Values estimated by a neural network for materials that may not exist

We ran ML-r2SCAN meta-GGA on the (1 1 1) Zn$_{3}$Rh$_{4}$W surface (P4/mmm, #123) and found that its surface formation energy is 2.27 J/m^2.